Within ML-r2SCAN, Rb3Li3Ta2F16 (space group C2/c) (remark: without LO-TO splitting) is found to have a highest phonon wavenumber at q = 0 (without LO–TO splitting) of 677 1/cm.
FeCoTeSe (space group Pc) was studied in ML-r2SCAN+rVV10 (remark: without LO-TO splitting), where its highest phonon wavenumber at q = 0 (without LO–TO splitting) equals 262 1/cm.
C16H15NO2 (space group C2/c) was studied in ML-HSE06 (remark: without LO-TO splitting), where its highest phonon wavenumber at q = 0 (without LO–TO splitting) equals 3206 1/cm.
LiMnGeO$_4$ (space group #74) was studied in ML-r2SCAN+U (remark: without LO-TO splitting), where its highest phonon wavenumber at q = 0 (without LO–TO splitting) equals 736 1/cm.